Machine-learning estimates, not calculations

R-3m SrSn2As2(0001) on C2/c BiVO4(010); estimated r²SCAN+rVV10 (remark: this method failed a lab check: work of separation); work of separation per unit area 0.4 J/m^2
β-In<sub>2</sub>S<sub>3</sub> (001) on top of rhombohedral KLaO<sub>2</sub> (10-14); estimated r²SCAN+rVV10; work of separation per unit area 0.9 J/m^2
orthorhombic ZrPtGe (101) on top of tetragonal BiOBr (001); estimated r²SCAN+rVV10 (remark: this method failed a lab check: work of separation); work of separation per unit area 0.6 J/m^2
B2 HoRh (100) on top of tetragonal MoO<sub>2</sub> (100); estimated r²SCAN+rVV10; work of separation per unit area 3 J/m^2
cubic TmAu (110) on top of orthorhombic TiGe<sub>2</sub> (010); estimated r²SCAN+rVV10; work of separation per unit area 2.2 J/m^2
cubic Yb (100) on top of bcc Na (110); estimated r²SCAN+rVV10; work of separation per unit area 0.8 J/m^2
C40 NbGe<sub>2</sub> (0001) on top of fcc Al (111); estimated r²SCAN+rVV10; work of separation per unit area 2.9 J/m^2
P63/mmc Mg(10-10) on Pm-3m CsBr(110); estimated r²SCAN+rVV10 (remark: this method failed a lab check: work of separation); work of separation per unit area 0.2 J/m^2